ML-r2SCAN+rVV10 with HSE06 band edges predicts that the cubic BaS(100)/monoclinic BiVO<sub>4</sub>(11-1) heterojunction, fit 2 has a valence offset (film less substrate) of 1.24 eV.

ML-r2SCAN+rVV10 with HSE06 band edges gives the rhombohedral TlBiTe<sub>2</sub>(0001)/tetragonal SrTiN<sub>2</sub>(001) heterojunction a valence offset (film less substrate) of -0.14 eV.

ML-r2SCAN+rVV10 with HSE06 band edges predicts that Fm-3m KI(100) on P2/c MgWO4(010) has a valence offset (film less substrate) of 1.52 eV.

ML-r2SCAN+rVV10 with HSE06 band edges gives the monoclinic BiSe<sub>2</sub>(10-1)/monazite-type LaVO<sub>4</sub>(010) heterojunction a valence offset (film less substrate) of 3.07 eV.

ML-r2SCAN+rVV10 with HSE06 band edges predicts that the cubic GaAs(110)/orthorhombic ThS<sub>2</sub>(100) heterojunction has a valence offset (film less substrate) of 1.23 eV.

ML-r2SCAN+rVV10 with HSE06 band edges predicts that the rock-salt KF(100)/tetragonal Ba<sub>2</sub>SnO<sub>4</sub>(001) heterojunction has a valence offset (film less substrate) of -3.43 eV.

ML-r2SCAN+rVV10 with HSE06 band edges gives the trigonal CaCd<sub>2</sub>As<sub>2</sub>(0001)/hexagonal InN(11-20) heterojunction a valence offset (film less substrate) of 1.04 eV.

ML-r2SCAN+rVV10 with HSE06 band edges gives Fm-3m PbSe(110) on P-1 HfZrO4(101) [baddeleyite (-101)] a valence offset (film less substrate) of 2.86 eV.